Learned estimates of DFT results for materials that may not exist.

Calculations on hexagonal MoTe2(0001) deposited on PbS(100) with ML-r2SCAN+rVV10 with HSE06 band edges yield an E_v(MoTe2) - E_v(PbS) of -0.62 eV.